# Properties predicted by machine learning (not calculations)

[ML-DFT-r2SCAN] a-TiO2–SiO2–Al2O3 (65.6 mol% TiO2, 30.2 mol% SiO2, 4.2 mol% Al2O3) (remark: a learned potential made the glass): static relative permittivity = 14.3
[ML-DFT-r2SCAN] a-Ta2O5–Al2O3–WO3 (56.5 mol% Ta2O5, 17.4 mol% Al2O3, 26.1 mol% WO3) (remark: a learned potential made the glass): static relative permittivity = 13.8
[ML-DFT-r2SCAN] amorphous Si87La7W6 oxynitride with 18% N (remark: a learned potential made the glass): static relative permittivity = 6.11
[ML-DFT-r2SCAN] a-Zr0.68Sr0.22Lu0.1O1.3N0.29 (remark: a learned potential made the glass): static relative permittivity = 20.8
[ML-DFT-r2SCAN] amorphous Ge57Se43 (remark: a learned potential made the glass): static relative permittivity = 21.5
[ML-DFT-r2SCAN] a-Al0.53B0.28Si0.19O0.64N0.64 (remark: a learned potential made the glass): static relative permittivity = 7.9
[ML-DFT-r2SCAN] a-ZnO–SnO2–WO3–In2O3 (76.3 mol% ZnO, 13.4 mol% SnO2, 7.2 mol% WO3, 3.1 mol% In2O3) (remark: a learned potential made the glass): static relative permittivity = 14.8
[ML-DFT-r2SCAN] a-La2O3–SiO2–Al2O3 (34.2 mol% La2O3, 63 mol% SiO2, 2.7 mol% Al2O3) (remark: a learned potential made the glass): static relative permittivity = 14.3